Estimated by a model fitted to DFT

crystal, theory, remark, work of separation [J/m^2]
NbIr₃ (110) [Pm3̄m]/Ca₃SiO (001) [Pnma] stack, estimated r²SCAN+rVV10, this method failed a lab check: work of separation, 2.74
Pt (001)/B-terminated MgB₂ (0001), estimated r²SCAN+rVV10, "this method has passed no lab check, and failed one on pairs that react", 4.9
Cu (100) [Fm3̄m]/Ba₂ZnN₂ (110) [I4/mmm] stack, estimated r²SCAN+rVV10, this method failed a lab check: work of separation, 1.33
TiN (100) [Fm3̄m]/Ni₂In₃ (011̄1) [P3̄m1] stack, estimated r²SCAN+rVV10, -, 1.8
TiC (100) [Fm3̄m]/WN (101̄0) [P6̄m2] stack, estimated r²SCAN+rVV10, -, 0.96
YB₆ (111) [Pm3̄m]/CdF₂ (111) [Fm3̄m] stack, estimated r²SCAN+rVV10, this method failed a lab check: work of separation, 1.1
ZrGe (010) [Pnma]/Mo₅Si₃ (101) [I4/mcm] stack, estimated r²SCAN+rVV10, -, 3.24
CuAlO₂ (011̄2) [R3̄m]/SrBiO₃ (010) [P2₁/c] stack, estimated r²SCAN+rVV10, -, 1.6
YPt₂ (110) [Fd3̄m]/Au (111) [Fm3̄m] stack, estimated r²SCAN+rVV10, -, 2.6
W (111) [Im3̄m]/WB₂ (0001) [P6₃/mmc] stack, estimated r²SCAN+rVV10, -, 5.13
AlAs (110) [F4̄3m]/SrCN₂ (011̄2) [R3̄m] stack, estimated r²SCAN+rVV10, -, 1.25
SiC (111)B [F4̄3m]/MoS₂ (0001) [R3m] stack, estimated r²SCAN+rVV10, -, 0.62
Ag (001)/YPO₄ (100), estimated r²SCAN+rVV10, this method failed a lab check: a work of adhesion's change between two substrates, 0.68
Pm-3m NdZn(100) on P21/c NdS2(010), estimated r²SCAN+rVV10, this method failed a lab check: work of separation, 2.37
K (110)/BaO (001), estimated r²SCAN+rVV10, this method failed a lab check: a work of adhesion's change between two substrates, 0.24
Hf (0001)/corundum-structured In₂O₃ (0001), estimated r²SCAN+rVV10, this method failed a lab check: a work of adhesion's change between two substrates, 4.9